| Formula | Method | Remark | Dens. [g cm⁻³] |
|---|---|---|---|
| amorphous Al82Sc18 oxynitride with 18% N | ML-r²SCAN+rVV10 | a learned potential made the glass | 3.2 |
| amorphous Si54B37Al9 oxide | ML-r²SCAN+rVV10 | a learned potential made the glass | 2.1 |
| amorphous indium-selenium (9 at.% In and 91 at.% Se) | ML-r²SCAN+rVV10 | a learned potential made the glass | 4.5 |
| amorphous germanium-arsenic-selenium (15 at.% Ge, 43 at.% As and 42 at.% Se) | ML-r²SCAN+rVV10 | a learned potential made the glass | 4.5 |